# Approximate values from a learned model

[ML-DFT-r2SCAN] SrF3 (space group Immm), at a temperature of 300 K: τ_median of heat-conducting phonons = 1.81 ps
[ML-DFT-r2SCAN] ZnAs2O4 (space group P42/mbc): Ranganathan–Ostoja-Starzewski anisotropy index = 3.7
[ML-r2SCAN+rVV10] C11H20Cl2GeN2 (space group Cc): gap to the next-higher conduction band = 0.01 eV
[ML-r2SCAN+U] GaSeO4 (space group I41md): largest phonon band gap = 37 cm⁻¹